Rough figures, taken from calculations and perturbed at random

Formula & Space group & System & Theory & Remark & Result \\
\hline
4H-SiC & - & Ga-As pair (GaSi–AsSi) & approximate DFT-HSE06 & - & pairing energy (As$_{Si}^{1+}$ + Ga$_{Si}^{1-}$ → (As$_{Si}$–Ga$_{Si}$)$^{0}$, positive if bound) -0.02 eV \\
wurtzite GaN & P63mc & Sn on Ga's site next to a vacancy of N & approximate DFT-HSE06 & - & pairing energy (neutral defects, positive if bound) 1.84 eV \\
monoclinic ZrO$_2$ & P2$_1$/c, monoclinic & Hf-Ga pair (HfZr–GaZr) & approximate DFT-HSE06 & - & ε(1-/0) − E$_v$ 1.38 eV \\
bixbyite Sc$_2$O$_3$ & - & vacancy-F pair (VO–FO) & approximate DFT-HSE06 & - & E$_c$ − ε(2+/3+) 2.52 eV \\
MoS2 & P63/mmc & N migration by the interstitial mechanism, bulk 2H, charge 0, unpaired electrons: 1 & approximate DFT-r2SCAN & - & migration energy in the (0 0 1) plane 1.96 eV \\
h-BN & - & O-O pair (ON–ON) & approximate DFT-HSE06 & the host may rearrange around O_N–O_N(-2) & ε(2-/1-) − E$_v$ 5.78 eV \\
ZnS & F-43m & Ru migration by the interstitial mechanism, zinc-blende, charge +2 & approximate DFT-r2SCAN & If the spin changes on the way, to 2 unpaired electrons, the barrier in r2SCAN in the smaller cell could be as low as 1.80 eV; If the spin changes on the way, to 4 unpaired electrons, the barrier in r2SCAN could be as low as 1.71 eV; If the spin changes on the way, to 4 unpaired electrons, the barrier in HSE06 could be as low as 1.87 eV & barrier to long-range migration in three dimensions 1.89 eV \\
Al2O3 & C2/m & Ge migration by the interstitial mechanism, θ-phase, charge 0 & approximate DFT-HSE06 & - & [0 1 0] migration barrier 0.94 eV \\
ordered crystalline InGaZnO$_4$ & - & Na$_{i}$ migration, singly positive & approximate DFT-r2SCAN & - & [0 1 0] migration barrier 0.4 eV \\
romarchite (SnO) & - & In-In pair (InSn–InSn) & approximate DFT-HSE06 & - & pairing energy (neutral defects, positive if bound) 0.83 eV \\
Ge & - & In-Al pair (InGe–AlGe) & approximate DFT-HSE06 & - & pairing energy (Al$_{Ge}^{1-}$ + In$_{Ge}^{1-}$ + h⁺ → (Al$_{Ge}$–In$_{Ge}$)$^{1-}$, positive if bound) -0.32 eV \\
Si & - & O-Se pair (O$_{i}$–Se$_{Si}$) & approximate DFT-HSE06 & - & pairing energy (Fermi level at the valence band maximum, positive if bound) 0.29 eV \\
zircon-type ZrSiO$_4$ & - & N-Al pair (NO–AlSi) & approximate DFT-HSE06 & the host may rearrange around Al_Si–N_O(+2) & ε(2+/3+) − E$_v$ 2.38 eV \\
AlN & - & C-Be pair (CN–BeAl) & approximate DFT-HSE06 & Be_Al–C_N(+6) can rearrange into a lower defect; Be_Al–C_N(+6) may not be converged; Be_Al–C_N(+4) may not be converged & ε(4+/6+) − E$_v$ -0.08 eV \\
ZnSe & - & vacancy-Al pair (VZn–AlZn) & approximate DFT-HSE06 & the host may rearrange around Al_Zn–v_Zn(+1) & ε(0/1+) − E$_v$ 0.25 eV \\
cuprite Cu$_2$O & - & N$_{i}$ migration, singly positive, unpaired electrons: 2 & approximate DFT-HSE06 & - & barrier to long-range migration in three dimensions 1.32 eV \\
monoclinic HfZrO$_4$ & Pc, monoclinic & Sc-F pair (ScHf–FO), chemically ordered alloy & approximate DFT-HSE06 & - & ε(1-/0) − E$_v$ 5.6 eV \\
monoclinic HfO$_2$ & P2$_1$/c, monoclinic & S-Mg pair (SO–MgHf) & approximate DFT-HSE06 & Mg_Hf–S_O(+4) may not be converged & E$_c$ − ε(2+/4+) 4.71 eV \\
GaSb & - & vacancy-Si pair (VSb–SiSb) & approximate DFT-HSE06 & Si_Sb–v_Sb can rearrange into a lower defect; v_Sb can rearrange into a lower defect & pairing energy (Si$_{Sb}^{1-}$ + V$_{Sb}^{1+}$ + 2 h⁺ → (Si$_{Sb}$–V$_{Sb}$)$^{2+}$, positive if bound) 0.71 eV \\
C & Fd-3m & Br migration by the interstitial mechanism, diamond-cubic, charge -1 & approximate DFT-HSE06 & r2SCAN's barrier changed by +0.36 eV from the smaller supercell to the larger, so it may not be converged in the cell's size & barrier to long-range migration in three dimensions 5.44 eV \\
tetragonal SrTiO$_3$ & - & Si$_{i}$ migration, net charge +4 & approximate DFT-HSE06 & - & barrier to long-range migration in three dimensions 1.3 eV \\
CdTe & - & P incorporated on the Te sublattice (PTe) & approximate DFT-HSE06 & the host may rearrange around P_Te(+1) & ε(1-/1+) − E$_v$ -0.04 eV \\
orthorhombic YF$_3$ & - & Sb$_{i}$ migration, triply positive & approximate DFT-HSE06 & - & [0 1 0] migration barrier 1.3 eV \\
zinc-blende GaAs & F-43m & Mg on Ga's site next to a vacancy of Ga & approximate DFT-HSE06 & Mg_Ga–v_Ga(0) can rearrange into a lower defect; the host may rearrange around Mg_Ga–v_Ga(0); Mg_Ga–v_Ga can rearrange into a lower defect & ε(2-/0) − E$_v$ 0.11 eV \\